RuAl(110) on NiSi2(110) (fluorite structure) by ML-r²SCAN+rVV10 (remark: this method failed a lab check) → work of interfacial separation per unit area 3.8 J m-2
GaN(11−20)–CuZn(110) interface by ML-r²SCAN+rVV10 (remark: this method failed a lab check) → work of interfacial separation per unit area 1.6 J m-2
AlN(10−10)–Os(0001) interface by ML-r²SCAN+rVV10 (remark: this method failed a lab check) → work of interfacial separation per unit area 2.7 J m-2
Cr(110) on TaSi2(10−11) (C40 structure) by ML-r²SCAN+rVV10 (remark: this method failed a lab check) → work of interfacial separation per unit area 3.9 J m-2
Al-terminated LiAlO2(101)–V(110) interface by ML-r²SCAN+rVV10 (remark: this method failed a lab check) → work of interfacial separation per unit area 2.4 J m-2
Pt2Si(101)–Mo(110) interface by ML-r²SCAN+rVV10 (remark: this method failed a lab check) → work of interfacial separation per unit area 3.8 J m-2
CaTiO3(100)–Pt3Sn(111) interface by ML-r²SCAN+rVV10 (remark: this method failed a lab check) → work of interfacial separation per unit area 0.9 J m-2
Bi2O3(−101)–Ni(111) interface by ML-r²SCAN+rVV10 (remark: this method failed a lab check) → work of interfacial separation per unit area 1.1 J m-2
Rh(111) on TiC(110) (rock salt structure) by ML-r²SCAN+rVV10 (remark: this method failed a lab check) → work of interfacial separation per unit area 5.3 J m-2
Pt-terminated PtCoO2(0001)–K(110) interface by ML-r²SCAN+rVV10 (remark: this method failed a lab check) → work of interfacial separation per unit area 2.1 J m-2
LaScO3(100)–K(110) interface by ML-r²SCAN+rVV10 (remark: this method failed a lab check) → work of interfacial separation per unit area 0.5 J m-2
NiGe(111)–Cu3Au(111) interface by ML-r²SCAN+rVV10 (remark: this method failed a lab check) → work of interfacial separation per unit area 2.5 J m-2
NbB(010)–Au(111) interface by ML-r²SCAN+rVV10 (remark: this method failed a lab check) → work of interfacial separation per unit area 3.6 J m-2
Na(110) on V-ended V3Si(001) (A15 structure) by ML-r²SCAN+rVV10 (remark: this method failed a lab check) → work of interfacial separation per unit area 1.3 J m-2
MoO2(010)–Pb(111) interface by ML-r²SCAN+rVV10 (remark: this method failed a lab check) → work of interfacial separation per unit area 0.5 J m-2
B-terminated AlB2(10−14)–Ir(111) interface by ML-r²SCAN+rVV10 (remark: this method failed a lab check) → work of interfacial separation per unit area 4.1 J m-2
Ga(010) on HfSi(111) (FeB structure) by ML-r²SCAN+rVV10 (remark: this method failed a lab check) → work of interfacial separation per unit area 2.3 J m-2
MgWO4(−111)–AgMg(110) interface by ML-r²SCAN+rVV10 (remark: this method failed a lab check) → work of interfacial separation per unit area 1.0 J m-2
V(110) on Hf-ended SrHfO3(101) (orthorhombic perovskite structure) by ML-r²SCAN+rVV10 (remark: this method failed a lab check) → work of interfacial separation per unit area 2.1 J m-2
Sb(0001) on MgGa2O4(001) (spinel structure) by ML-r²SCAN+rVV10 (remark: this method failed a lab check) → work of interfacial separation per unit area 0.4 J m-2
Ce(111) on B-ended ZrB2(0001) (aluminium diboride structure) by ML-r²SCAN+rVV10 (remark: this method failed a lab check) → work of interfacial separation per unit area 5.4 J m-2
Si-terminated Mo3Si(110)–Cu3Au(111) interface by ML-r²SCAN+rVV10 (remark: this method failed a lab check) → work of interfacial separation per unit area 3.0 J m-2
Cd(0001) on NaF(001) (rock salt structure) by ML-r²SCAN+rVV10 (remark: this method failed a lab check) → work of interfacial separation per unit area 0.3 J m-2
Ta2C(0001)–Pt(001) interface by ML-r²SCAN+rVV10 (remark: this method failed a lab check) → work of interfacial separation per unit area 6.4 J m-2